Estimated by a model fitted to DFT

Within ML-predicted r2SCAN meta-GGA, Mo_i migration in alumina (Al2O3) in R-3c, rhombohedral (corundum, singly positive) is found to have a migration barrier of 2.89 eV. A defect pair of the Co interstitial and the Cr interstitial (Co_i–Cr_i) in zinc oxide (ZnO) was studied in estimated HSE06 hybrid DFT (remark: shallow levels aren't counted), where its (2+/3+) CTL above the VBM equals 0.96 eV. Within ML-predicted HSE06 hybrid DFT, a defect pair of a Ca-on-Sn substitution and a Cd-on-Sn substitution (CaSn–CdSn) in rutile tin dioxide in P4_2/mnm, tetragonal is found to have an Eb (energy cost of separating the pair) for neutral defects of 1.35 eV. Within ML-predicted HSE06 hybrid DFT, a defect pair of a Si-on-Zr substitution and the Cr interstitial (Si_Zr–Cr_i) in monoclinic zirconia in P2_1/c, monoclinic (remark: shallow levels aren't counted) is found to have a (3+/4+) CTL above the VBM of 0.28 eV.